VLaBa2O6 (P21/c); ML-r2SCAN; lattice contribution to the static dielectric constant 75
InTb7I12 (R-3); ML-r²SCAN+rVV10 shifted to the HSE06 gap; n_o(589 nm) 2.25
V2LaRb3O8 (P-3m1); ML-r²SCAN shifted to the HSE06 gap; refractive index for 589 nm light polarised parallel to the c-axis 1.88
Al6Cd4O12S (I-43m); ML-r²SCAN shifted to the HSE06 gap; reciprocal dispersive power 32.2